{"compound": "AgCu4Ga6Y3Zn(041) surface", "space_group": "Cccm", "method": "ML-RPBE", "energy of carbon adsorption with the revised Perdew–Burke–Ernzerhof (RPBE) functional [eV]": 2.68}
{"compound": "monolayer SnSe on Pt(111)", "method": "ML-r2SCAN+rVV10", "unrelaxed work of separation W_sep [J m-2]": 1.91}
{"compound": "calcium vanadium oxide (CaV2O6)", "space_group": "C2/m", "system": "Li dopant on a Ca site", "method": "ML-r2SCAN with HSE06 band edges", "remark": "further charges may be stable", "(+1/0) charge transition level above the VBM [eV]": 0.99}
{"compound": "lanthanum nickel iridium arsenide (LaNiIrAs2)", "space_group": "P4/nmm", "method": "ML-HSE06", "predicted energy gap [eV]": 0.00}